Machine-learning estimates, not calculations

m-HfO2, F at an interstitial site complexed with La on the Hf site (F_i–La_Hf)
functional: ML-estimated HSE06
binding energy Eb (energy cost of separating the pair) for (La_Hf–F_i)[2-] from La_Hf[-] + F_i[-]: 0.43 eV

theta-Al2O3, Al vacancy complexed with K on the Al site (V_Al–K_Al)
functional: ML-predicted HSE06
binding energy Eb (energy cost of separating the pair) for (K_Al–V_Al)[0] from K_Al[0] + V_Al[0]: 2.85 eV

4H-SiC, Mn at an interstitial site complexed with F at an interstitial site (Mn_i–F_i)
functional: ML-predicted HSE06
binding energy Eb (energy cost of separating the pair) for (F_i–Mn_i)[-] from F_i[-] + Mn_i[0]: 0.57 eV

diamond cubic Si (space group Fd-3m), interstitial N next to interstitial vanadium (V, which isn't a vacancy)
functional: estimated HSE06
binding energy Eb (energy cost of separating the pair) for Fermi energy at the conduction band edge: 2.13 eV

alpha-quartz SiO2, Na at an interstitial site complexed with F on the O site (Na_i–F_O)
functional: estimated HSE06
binding energy Eb (energy cost of separating the pair) for neutral defects: 4.2 eV

α-GaN, Ta on the Ga site complexed with C on the Ga site (Ta_Ga–C_Ga)
functional: ML-estimated HSE06
binding energy Eb (energy cost of separating the pair) for (C_Ga–Ta_Ga)[+] from C_Ga[+] + Ta_Ga[0]: 0.94 eV

beta-Si3N4 (space group P63/m), K at an interstitial site complexed with C on the Si site (K_i–C_Si)
functional: surrogate HSE06
binding energy Eb (energy cost of separating the pair) for neutral defects: 3.09 eV

HfZrO4 (space group Pc), C on Hf's site next to interstitial H, an ordered alloy
functional: surrogate HSE06
binding energy Eb (energy cost of separating the pair) for Fermi energy at mid-gap: 1.35 eV